These calculated values have been blurred a little, so none is exact.

Density functional theory with approximate PBE0 puts the transition level ε(−/2−) measured down from the CBM for Sr on Hf's site next to interstitial Li in monoclinic HfO2 (P21/c) (remark: at or just beyond a band edge in HSE06) at about 0.1 eV.
The binding energy Eb (energy released on pairing) for (Sn_In–W_In)^3+ formed from Sn_In^+ + W_In^2+ that approximate r2SCAN meta-GGA assigns to Sn on In's site next to W on In's site in InGaZnO4 (P2/m, an ordered alloy) is about -0.63 eV.
In approximate r2SCAN meta-GGA, the solute segregation energy at the strongest trapping site associated with a solid solution of yttrium in tantalum at a temperature of 400 K is -1.4 eV.
Our approximate r2SCAN meta-GGA estimate of the segregation energy per point defect for a Σ3(112) rhodium boundary with one Cl atom inserted in cavity 1 and another in cavity 3 is -1.76 eV.
Within the approximate HSE06 hybrid DFT approximation, the migration barrier along [0 1 0] for silicon hopping between interstitial positions in orthorhombic yttrium(III) fluoride (charge state 0) takes the value 0.6 eV.
The approximate r2SCAN meta-GGA number for the ΔG_seg (bulk → GB) of Se in Pt at 750 K is about -0.85 eV.
Here the diffusion activation energy for migration of the Zn_Ta–V_Ta pair in bcc elemental tantalum is given by approximate r2SCAN meta-GGA as 3.98 eV.
In the case of ZnGa2O4(100)/orthorhombic BaTiO3(100), the conduction band lineup (ZnGa2O4 measured from BaTiO3) from approximate r2SCAN+rVV10 with HSE06 band edges is -0.2 eV.
For F_i at the Al0.25Ga0.75As/GaAs(001) heterointerface (0.78×10¹⁴ per cm²), the energy of segregation to the interface from within Al0.25Ga0.75As expected from approximate r2SCAN meta-GGA is about -0.08 eV.
Approximate r2SCAN meta-GGA puts the E_rel (lowest found at r = 4.71 Å, q = -1, zero at the nearest pair) for the gallium–vacancy complex (Ga_Ge–V_Ge) in diamond-cubic germanium at 0.64 eV.
With the approximate HSE06 hybrid DFT functional, the transition level ε(+/0) measured from the VBM for the nitrogen–tantalum complex (N_O–Ta_Sn) in rutile tin(IV) oxide (P4_2/mnm) works out to 1.24 eV.
For the yttrium–yttrium complex (Y_Hf–Y_Hf) in ferroelectric orthorhombic hafnium dioxide, approximate r2SCAN meta-GGA gives the metastable transition level ε(−/2−) measured from the VBM as -0.1 eV.
Using approximate r2SCAN meta-GGA, we find that the migration barrier in the (0 0 1) plane for Na migration by the interstitial mechanism in Al2O3 (R-3c, corundum, charge +1) is 2.6 eV.
